Surrogate-model predictions

diamond-cubic Ge [Fd-3m], interstitial H next to interstitial Mn; ML-HSE06 (remark: shallow levels aren't counted); donor level (+/0) below E_c 0.47 eV
beta-silicon nitride, interstitial manganese complexed with antisite silicon on the nitrogen sublattice; ML-estimated HSE06 (remark: shallow levels aren't counted); double donor level (2+/+) below E_c 3.55 eV
2H-tungsten disulfide, interstitial chromium complexed with a gallium substitutional on tungsten; surrogate HSE06 (remark: shallow levels aren't counted); acceptor level (0/-) below E_c 1.07 eV
periclase (magnesium oxide), titanium substitutional on magnesium complexed with a titanium substitutional on magnesium; surrogate HSE06 (remark: shallow levels aren't counted); triple donor level (3+/2+) below E_c 3.98 eV
zinc-blende GaAs [F-43m], N on As's site next to Zr on Ga's site; estimated HSE06 (remark: shallow levels aren't counted); donor level (+/0) below E_c 0.15 eV
zinc-blende silicon carbide, interstitial hydrogen complexed with a palladium substitutional on silicon; ML-HSE06 (remark: shallow levels aren't counted); acceptor level (0/-) below E_c 1.03 eV
wurtzite GaN [P63mc], C on Ga's site next to interstitial F; ML-estimated HSE06 (remark: shallow levels aren't counted); donor level (+/0) below E_c 2.27 eV
alpha-tin monoxide, sulfur substitutional on oxygen complexed with a carbon substitutional on oxygen; estimated HSE06 (remark: shallow levels aren't counted); transition level (4+/+) below E_c 0.43 eV
monoclinic hafnium oxide, zirconium substitutional on hafnium complexed with a rhenium substitutional on hafnium; ML-predicted HSE06 (remark: shallow levels aren't counted); donor level (+/0) below E_c 1.97 eV
quartz (silica) [P3221], tellurium substitutional on oxygen complexed with a phosphorus substitutional on silicon; surrogate HSE06 (remark: shallow levels aren't counted); transition level (+/-) below E_c 2.35 eV
hafnon (hafnium silicate), indium substitutional on silicon complexed with an arsenic substitutional on hafnium; surrogate HSE06 (remark: shallow levels aren't counted); double donor level (2+/+) below E_c 7.22 eV
zinc-blende boron nitride, nitrogen self-interstitial complexed with interstitial cobalt; ML-estimated HSE06 (remark: shallow levels aren't counted); acceptor level (0/-) below E_c 0.2 eV